Approximate values from a learned model for real and hypothetical materials (not first-principles results):

Calculations on triclinic CoAl5(BO3)6 in P-1, triclinic with ML-HSE06 yield a reflectance R (hν < E_g) of 0.09. Calculations on rhombohedral Ca2AlSbO6 in R3, rhombohedral with ML-r2SCAN yield a reflectance R (hν < E_g) of 0.09. Calculations on Sr2ZnCoO4 in P21/m with ML-r2SCAN+U and HSE06 yield a reflectance R (hν < E_g) of 0.10. Calculations on orthorhombic Sr3CaO4 in Cmmm, orthorhombic with ML-HSE06 yield a reflectance R (hν < E_g) of 0.09. With ML-HSE06, we obtain for CaCd4O5 in P3m1 a reflectance R (hν < E_g) of 0.12. With ML-HSE06, we obtain for triclinic PoGe3P4S18 in P-1, triclinic a reflectance R (hν < E_g) of 0.15. With ML-HSE06, we obtain for triclinic Mg2RuTeO6 in P1, triclinic a reflectance R (hν < E_g) of 0.14. With ML-HSE06, we obtain for orthorhombic Pa4NbSbO14F2 in Cmmm, orthorhombic a reflectance R (hν < E_g) of 0.11.